Estimated by a model fitted to DFT

an Im-3m Li(110)/Pnma GdGaO3(110) stack was studied in surrogate r²SCAN+rVV10 (remark: this method failed a lab check: work of separation), where its work of separation equals 1.9 J/m2.
Within surrogate r²SCAN+rVV10, a P4/mbm Hf3Si2(111)/Fm-3m Al(100) stack is found to have a work of separation of 3.2 J/m2.
Within surrogate r²SCAN+rVV10, a Fm-3m Ir(100)/F-43m NdPdBi(110) stack (remark: this method failed a lab check: work of separation) is found to have a work of separation of 3.5 J/m2.
Within surrogate r²SCAN+rVV10, P-3m1 CaCd2As2(0001) on R-3m KErS2(10-14) is found to have a work of separation of 0.7 J/m2.
a Fm-3m ThN(100)/Fm-3m ThSe(100) stack was studied in surrogate r²SCAN+rVV10, where its work of separation equals 1.2 J/m2.
a Pm-3m TbZn(111)/P63/mmc WS2(0001) stack was studied in surrogate r²SCAN+rVV10 (remark: this method failed a lab check: work of separation), where its work of separation equals 1.6 J/m2.
Within surrogate r²SCAN+rVV10, P63/mmc Zr2InN(0001) on P42/mnm TiO2(101) (remark: this method failed a lab check: work of separation) is found to have a work of separation of 3.3 J/m2.
a film of TiN(001) on rutile-structured SiO2(100) was studied in surrogate r²SCAN+rVV10 (remark: this method failed a lab check: a work of adhesion's change between two substrates), where its work of separation equals 0.6 J/m2.
a P4/nmm BaHCl(001)/P4/nmm BiOF(001) stack was studied in surrogate r²SCAN+rVV10, where its work of separation equals 0.3 J/m2.
a R-3m LiPb(11-20)/I4/mcm BaTe2(112) stack was studied in surrogate r²SCAN+rVV10 (remark: this method failed a lab check: work of separation), where its work of separation equals 0.6 J/m2.
a P21/c Pd7Se2(001)/P63mc GaN(11-20) stack was studied in surrogate r²SCAN+rVV10 (remark: this method failed a lab check: work of separation), where its work of separation equals 1.8 J/m2.
a P42/n Zr3Si(110)/P4/nmm SnO(001) stack was studied in surrogate r²SCAN+rVV10 (remark: this method failed a lab check: work of separation), where its work of separation equals 2.1 J/m2.
an I4/mcm CoSn2(101)/Cmmm Nb5B6(010) stack was studied in surrogate r²SCAN+rVV10, where its work of separation equals 3.3 J/m2.
Within surrogate r²SCAN+rVV10, Pm-3m SmRh(110) on P3121 GeO2(10-11) (remark: this method failed a lab check: work of separation) is found to have a work of separation of 2.9 J/m2.
Within surrogate r²SCAN+rVV10, a film of La(111) on RuO2(110) (remark: this method has passed no lab check, and failed one on pairs that react) is found to have a work of separation of 4.7 J/m2.
Within surrogate r²SCAN+rVV10, P-6m2 WC(11-20) on Fd-3m MgCu2(111) is found to have a work of separation of 3.5 J/m2.